Estimates for ideal, clean interfaces

compound & functional & remark & separation work [J m-2] \\
\hline
cubic Si(100) deposited on hexagonal BaAgP(10-10) & ML-predicted r²SCAN+rVV10 & - & 1.41 \\
Fm-3m Cu(110) on Fm-3m SnTe(100) & ML-predicted r²SCAN+rVV10 & this method failed a lab check: work of separation & 1.66 \\
tetragonal Ta2Se(001) deposited on C15 NdMg2(110) & ML-predicted r²SCAN+rVV10 & - & 1.11 \\
WC-type MoP(10-11) deposited on tetragonal Nb21S8(100) & ML-predicted r²SCAN+rVV10 & - & 3.78 \\